ML-r2SCAN with HSE06's shift predicts that amorphous Pt42Zr40Ba18 oxide (remark: a learned potential made the glass; this method failed a lab check) has an estimated Tauc band gap of 3.98 eV.

ML-r2SCAN with HSE06's shift gives a-SiO$_2$-B$_2$O$_3$-TiO$_2$-La$_2$O$_3$ (17.6 mol% TiO$_2$, 12.9 mol% B$_2$O$_3$ and 4.7 mol% La$_2$O$_3$, balance SiO$_2$) (remark: a learned potential made the glass; this method failed a lab check) an estimated Tauc band gap of 4.79 eV.